1. Mg0.56Al0.2Si0.19Ta0.05O1.36 glass: ML-r²SCAN (remark: a learned potential made the glass) estimated electronic band gap taking tail states into account 4.03 eV
2. amorphous Al57Sb43 oxide: ML-r²SCAN (remark: a learned potential made the glass) estimated electronic band gap taking tail states into account 2.96 eV
3. S0.57Ge0.19As0.14Se0.1 glass: ML-r2SCAN+D3 (remark: a learned potential made the glass) estimated electronic gap not counting tail states 2.27 eV
4. tellurium lanthanum tantalum oxynitride glass (Te0.74La0.23Ta0.03O1.289N0.407): ML-HSE06 (remark: a learned potential made the glass) estimated electronic band gap taking tail states into account 3.06 eV
5. amorphous As65Al23Ta12 oxynitride with 33% N: ML-HSE06 (remark: a learned potential made the glass) estimated electronic band gap taking tail states into account 3.33 eV
6. amorphous Ge36As3Se53S8: ML-HSE06 (remark: a learned potential made the glass) estimated electronic gap not counting tail states 2.13 eV
7. silicon scandium oxynitride glass (Si0.72Sc0.28O1.62N0.16): ML-HSE06 (remark: a learned potential made the glass) estimated electronic band gap taking tail states into account 4.84 eV
8. amorphous Si74Al20Ti6 oxynitride with 14% N: ML-r²SCAN (remark: a learned potential made the glass) estimated electronic band gap taking tail states into account 2.60 eV
9. amorphous Ge19Ga5Te62S14: ML-r2SCAN+D3 (remark: a learned potential made the glass) estimated electronic gap not counting tail states 1.04 eV
10. strontium silicon oxynitride glass (Sr0.54Si0.46O0.922N0.359): ML-HSE06 (remark: a learned potential made the glass) estimated electronic band gap taking tail states into account 3.64 eV
11. silicon strontium titanium oxynitride glass (Si0.79Sr0.17Ti0.04O1.114N0.477): ML-HSE06 (remark: a learned potential made the glass) estimated electronic band gap taking tail states into account 3.58 eV
12. Te0.39Ge0.32Sb0.14As0.08Se0.07 glass: ML-r2SCAN+D3 (remark: a learned potential made the glass) estimated electronic gap not counting tail states 1.01 eV